These calculated values have been blurred a little, so none is exact.

With approximate PBE0, the transition level above valence band (+3/+1) for a vacancy of O next to interstitial H in β-Ga2O3 (C2/m) (remark: the atom fills the vacancy) is 2.9 eV.
For the migration barrier (along [0 0 1]) of O migration by the interstitial mechanism in TaN (P-6m2, WC-type) (remark: In r2SCAN a form with the displaced host atom further from the guest, or the host further rearranged, lies up to 2.0 eV below the lowest compact form), approximate r2SCAN yields about 4.5 eV.
Evaluating the metastable transition level above valence band (0/-1) for the Hf–O complex (Hf_Al–O_i) in alpha-aluminum oxide with approximate r2SCAN gives about 2.67 eV.
The transition level below conduction band (+3/+2) that approximate HSE06 assigns to substitutional Mo on the Ga site in beta-gallium(III) oxide (No. 12) is about 3.5 eV.
Next is In on Si's site next to a vacancy of Si in diamond cubic Si (Fd-3m), where approximate HSE06 puts the binding energy (positive if they attract) (In_Si(0) + v_Si(+1) → In_Si–v_Si(+1)) at 2.56 eV.
